Estimates, from a fitted model

# ML-estimated volume per atom [Å³]; ML-estimated melting point T_m [kelvins]; ML-estimated energy of formation [eV atom⁻¹]
Re3S7Br7 [P31c] 25.9 648 -0.43
V₂SbC₆Cl₇O₆ 20.6 527 -0.95
AgTiO₂ [No. 164] 12.52 1656 -2.24
AgGa₃Rb₂S₆ [No. 15] 25.5 1112 -1.06
BaZr₀.₆Ti₀.₄O₃ 13.91 2524 -3.58
NbCuLiO₄ 10.62 1425 -2.23
Tb0.1Ho0.9VB4 10.01 2519 -0.75
PtPdCu₂ 13.37 1405 -0.13